Estimates for ideal, clean interfaces

With ML-r2SCAN+rVV10, we obtain for Fm-3m Ir(111) on Fm-3m ScB12(111) a work of separation of 5.54 J/m². With ML-r2SCAN+rVV10, we obtain for ZnF2(100)/Si3Ge(112) [diamond structure (110)] a work of separation of 1.67 J/m². With ML-r2SCAN+rVV10, we obtain for cubic C(111)/CrGeTe3(0001) a work of separation of 1.92 J/m². With ML-r2SCAN+rVV10, we obtain for tetragonal PbTiO3(100)/CaO(100) a work of separation of 1.08 J/m².